Approximate values from a learned model for known or invented materials.

| compound | space group | system | theory | remark | result |
|---|---|---|---|---|---|
| (001) HfPt6Pb surface | P4/mmm | - | ML-RPBE | - | adsorption energy of S by RPBE -1.64 eV |
| Mg3CdTe4 | P-4m2 | Te_Mg defect, in the growth that favours it most | ML-r2SCAN+rVV10 with HSE06 band edges | further charges may be stable | formation energy with Fermi level in mid gap 1.61 eV |